Machine-learning estimates for possibly hypothetical materials (not calculations):

ML-DFT (r2SCAN) run on La2MgLi3Si4 (Pm) finished: C33 = 113 GPa
ML-DFT (r2SCAN) run on NiAu2 (R32) finished: ε2^inter(0.5 eV) = 80
ML-DFT (r2SCAN) run on Pd7GaAs2 (I4/mmm) finished: energy width ΔE of the hyperbolic window = 0.000 eV
ML-r2SCAN+rVV10 run on MgSn2Sb2 (I4/mmm) finished: optical absorption per unit volume of a small spherical particle in water between 400 and 700 nm = 9.8 μm²/μm³
ML-DFT (r2SCAN) run on CdSnWO6 (P-31c), at 300 K finished: median phonon MFP for thermal transport = 27.6 nm
ML-DFT (r2SCAN) run on LiBa3CuS6 (R-3c) finished: density = 4.13 g cm⁻³
ML-DFT (r2SCAN) run on Ag3ScGeO5 (C2/m) finished: V/N = 13.1 Å³/atom
ML-r2SCAN+rVV10 and HSE06 run on MnGaAlSe4 (I-4) finished: maximum thickness-shear electromechanical coupling coefficient k² = 0.5 %